% Sr$_{0.98}$Gd$_{0.02}$Al$_{2}$O$_{4}$: ML-estimated bandgap = 6.8 electron volts
% La$_{2}$Bi$_{1.2}$Sc$_{0.8}$Ti$_{3}$O$_{12}$: ML-estimated bandgap = 3.9 electron volts
% Ag$_{4}$Hf$_{2}$W$_{3}$O$_{15}$: ML-estimated bandgap = 2.7 electron volts
% Sr$_{2}$Cr$_{3}$Fe$_{5}$Ho$_{6}$O$_{23}$: ML-estimated bandgap = 2.0 electron volts
% RbGdCdS3: ML-estimated bandgap = 3.3 electron volts
% BaNd$_{2}$CuS$_{4}$: ML-estimated bandgap = 2.0 electron volts
% Zn$_{0.85}$Se$_{0.88}$In$_{0.15}$P$_{0.12}$: ML-estimated bandgap = 2.3 electron volts
% RbGeP: ML-estimated bandgap = 1.9 electron volts
% Eu$_{2}$AlSe$_{4}$: ML-estimated bandgap = 1.8 electron volts
% Cd$_{0.75}$Zn$_{0.25}$Se (P6$_{3}$mc): ML-estimated bandgap = 1.8 electron volts
% MgGaO(FeO$_{3}$): ML-estimated bandgap = 2.5 electron volts
% Cu6PO5Br (F-43m): ML-estimated bandgap = 1.7 electron volts